At the ML-r2SCAN+rVV10 level, the (201̄) face of copper hafnium tin selenide CuHf₂SnSe₆ [P2₁/m] shows a surface energy γ of 0.25 J/m^2.

At the ML-r²SCAN level, the (001) surface of FePdP [Pnma] shows a surface energy γ of 1.29 J/m^2.

At the ML-r²SCAN level, the intermetallic ZrFeIr(011) surface [Imma] shows a surface energy γ of 2.47 J/m^2.

At the ML-r2SCAN+rVV10 level, the intermetallic La₈CuIn₂(010) surface [C2/m] shows a surface energy γ of 0.97 J/m^2.

At the ML-r2SCAN+rVV10 level, the (010) face of platinum gallium phosphide Pt₂GaP [P2₁/c] shows a surface energy γ of 1.44 J/m^2.

At the ML-r²SCAN level, the (100) face of copper sulfide Cu₇S₄ [P4̄3m] shows a surface energy γ of 0.39 J/m^2.

According to ML-r2SCAN+rVV10, the HgGaIO₆(112̄0) surface [P3̄1c] has a surface energy γ of 0.99 J/m^2.

At the ML-r²SCAN level, the (101̄7) face of potassium platinum oxide K₁₆PtO₁₀ [R3m] shows a surface energy γ of 0.31 J/m^2.

At the ML-r²SCAN level, the GaMoO₄F(001) surface [P4/nmm] shows a surface energy γ of 0.30 J/m^2.

At the ML-r²SCAN level, the (101̄0) face of yttrium gold antimonide YAuSb [P6̄2m] shows a surface energy γ of 0.78 J/m^2.

At the ML-r²SCAN level, the intermetallic Mg₃Tl₄Ni(310) surface [Im3̄m] shows a surface energy γ of 0.50 J/m^2.

At the ML-r²SCAN level, the BaCaZrSnO₆(110) surface [F4̄3m] shows a surface energy γ of 1.37 J/m^2.

According to ML-r2SCAN+rVV10, the (11-23) surface of Sr2Co17 [R-3m] has a surface energy γ of 1.86 J/m^2.

According to ML-r²SCAN, the (100) face of magnesium nickel ruthenium phosphide MgNiRuP₂ [I4̄m2] has a surface energy γ of 0.93 J/m^2.

According to ML-r²SCAN, the (001) face of calcium aluminum germanide Ca₃Al₁₀Ge₂ [I4/mmm] has a surface energy γ of 0.65 J/m^2.

At the ML-r²SCAN level, the (331) face of zinc fluoride ZnF₂ [Fm3̄m] shows a surface energy γ of 0.60 J/m^2.